Machine-learning estimates for materials that may not exist.

With ML-DFT-r2SCAN, we obtain for Co2ErGe2 (I4/mmm) a volume-normalized absorption cross section of a small nanosphere in water (400–700 nm) of 17 μm²/μm³.
Calculations on Au5Ge3Ir9Mg3 (Cmmm) with ML-DFT-r2SCAN yield a volume-normalized absorption cross section of a small nanosphere in water (400–700 nm) of 16 μm²/μm³.
Calculations on MnRh9Ti2 (Pm) with ML-DFT-r2SCAN yield a volume-normalized absorption cross section of a small nanosphere in water (400–700 nm) of 7.7 μm²/μm³.
With ML-DFT-r2SCAN, we obtain for PtRh2Sn (P4/mmm) a volume-normalized absorption cross section of a small nanosphere in water (400–700 nm) of 11 μm²/μm³.
Calculations on NbMnRhPt (Pmmm) with ML-DFT-r2SCAN yield a volume-normalized absorption cross section of a small nanosphere in water (400–700 nm) of 7.8 μm²/μm³.
With ML-r²SCAN+rVV10, we obtain for InNSr3 (Pm-3m) a volume-normalized absorption cross section of a small nanosphere in water (400–700 nm) of 20 μm²/μm³.
With ML-DFT-r2SCAN, we obtain for Bi3Ir7La3PdPt2Rh5 (I4/m) a volume-normalized absorption cross section of a small nanosphere in water (400–700 nm) of 13 μm²/μm³.
With ML-DFT-r2SCAN, we obtain for AlDyNi (P-62m) a volume-normalized absorption cross section of a small nanosphere in water (400–700 nm) of 15 μm²/μm³.
Calculations on Al2Au5Y (Pmma) with ML-DFT-r2SCAN yield a volume-normalized absorption cross section of a small nanosphere in water (400–700 nm) of 20 μm²/μm³.
Calculations on Ba2Sc3Zn3 (P-62m) with ML-DFT-r2SCAN yield a volume-normalized absorption cross section of a small nanosphere in water (400–700 nm) of 25 μm²/μm³.
Calculations on Y2IrPdP2 (P-6m2) with ML-DFT-r2SCAN yield a volume-normalized absorption cross section of a small nanosphere in water (400–700 nm) of 21 μm²/μm³.
Calculations on La2Fe2Cu10Pd14Ru (P-6m2) with ML-DFT-r2SCAN yield a volume-normalized absorption cross section of a small nanosphere in water (400–700 nm) of 15 μm²/μm³.
With ML-r²SCAN+rVV10, we obtain for BiTe5 (P2/m) a volume-normalized absorption cross section of a small nanosphere in water (400–700 nm) of 7.5 μm²/μm³.
Calculations on Tb3Co7Be2 (R-3m) with ML-DFT-r2SCAN yield a volume-normalized absorption cross section of a small nanosphere in water (400–700 nm) of 15 μm²/μm³.
Calculations on Fe4W (I4/m) with ML-DFT-r2SCAN yield a volume-normalized absorption cross section of a small nanosphere in water (400–700 nm) of 11 μm²/μm³.
Calculations on SrCu2In2 (I4/mmm) with ML-DFT-r2SCAN yield a volume-normalized absorption cross section of a small nanosphere in water (400–700 nm) of 27 μm²/μm³.
Calculations on CCuHf4S2 (P2/m) with ML-DFT-r2SCAN yield a volume-normalized absorption cross section of a small nanosphere in water (400–700 nm) of 19 μm²/μm³.
Calculations on Al3PdZn2 (Cmc21) with ML-DFT-r2SCAN yield a volume-normalized absorption cross section of a small nanosphere in water (400–700 nm) of 8.9 μm²/μm³.
Calculations on Sc12AgTe8Au (R-3m) with ML-DFT-r2SCAN yield a volume-normalized absorption cross section of a small nanosphere in water (400–700 nm) of 19 μm²/μm³.
With ML-DFT-r2SCAN, we obtain for BPd6Y2 (Fm-3m) a volume-normalized absorption cross section of a small nanosphere in water (400–700 nm) of 14 μm²/μm³.
With ML-DFT-r2SCAN, we obtain for BaSr7Ir4Pd4N8 (P3m1) a volume-normalized absorption cross section of a small nanosphere in water (400–700 nm) of 22 μm²/μm³.
Calculations on Cu2Ge2Zn7 (C2/m) with ML-DFT-r2SCAN yield a volume-normalized absorption cross section of a small nanosphere in water (400–700 nm) of 8.2 μm²/μm³.
With ML-DFT-r2SCAN, we obtain for Mg8MnMo2Nb2NiSn (F-43m) a volume-normalized absorption cross section of a small nanosphere in water (400–700 nm) of 13 μm²/μm³.
Calculations on Al12Cu7Sr2 (P-3) with ML-DFT-r2SCAN yield a volume-normalized absorption cross section of a small nanosphere in water (400–700 nm) of 11 μm²/μm³.
Calculations on Sr2LaB9 (R-3m) with ML-DFT-r2SCAN yield a volume-normalized absorption cross section of a small nanosphere in water (400–700 nm) of 17 μm²/μm³.
Calculations on IrLaMgO6 (P312) with ML-DFT-r2SCAN yield a volume-normalized absorption cross section of a small nanosphere in water (400–700 nm) of 18 μm²/μm³.
Calculations on Co2MnRe (Ama2) with ML-DFT-r2SCAN yield a volume-normalized absorption cross section of a small nanosphere in water (400–700 nm) of 7.5 μm²/μm³.
Calculations on YPtAu (I4mm) with ML-DFT-r2SCAN yield a volume-normalized absorption cross section of a small nanosphere in water (400–700 nm) of 16 μm²/μm³.
Calculations on MnCo2Si2 (P-3m1) with ML-DFT-r2SCAN yield a volume-normalized absorption cross section of a small nanosphere in water (400–700 nm) of 15 μm²/μm³.
With ML-DFT-r2SCAN, we obtain for MoO2Sr (R-3m) a volume-normalized absorption cross section of a small nanosphere in water (400–700 nm) of 25 μm²/μm³.
Calculations on Au2BaZn (R-3m) with ML-DFT-r2SCAN yield a volume-normalized absorption cross section of a small nanosphere in water (400–700 nm) of 30 μm²/μm³.
Calculations on AlCaCuSc (F-43m) with ML-DFT-r2SCAN yield a volume-normalized absorption cross section of a small nanosphere in water (400–700 nm) of 21 μm²/μm³.